At the ML-r2SCAN+rVV10 level, Pt3Sn(111) on Y2SiO5(001) (X2 oxyorthosilicate structure) (remark: this method failed a lab check) shows an interfacial work of separation of 1.10 J/m^2.
According to ML-r2SCAN+rVV10, the Al2O3(0001) (corundum type)–CuAu(101) interface (remark: this method failed a lab check) has an interfacial work of separation of 1.07 J/m^2.
At the ML-r2SCAN+rVV10 level, the rock salt-type CaO(110)–Hf(0001) interface (remark: this method failed a lab check) shows an interfacial work of separation of 2.18 J/m^2.
At the ML-r2SCAN+rVV10 level, the tungsten carbide-type MoC(10−10)–Ni(001) interface (remark: this method failed a lab check) shows an interfacial work of separation of 5.16 J/m^2.
At the ML-r2SCAN+rVV10 level, the molybdenum disilicide-type WSi2(001)–Tl(0001) interface (remark: this method failed a lab check) shows an interfacial work of separation of 1.42 J/m^2.
According to ML-r2SCAN+rVV10, the scheelite-type BaWO4(101)–Pb(111) interface (remark: this method failed a lab check) has an interfacial work of separation of 0.32 J/m^2.
According to ML-r2SCAN+rVV10, the rock salt-type LiCl(001)–CoAl(110) interface (remark: this method failed a lab check) has an interfacial work of separation of 0.30 J/m^2.
At the ML-r2SCAN+rVV10 level, the rock salt-type SrO(001)–Al(001) interface (remark: this method failed a lab check) shows an interfacial work of separation of 0.97 J/m^2.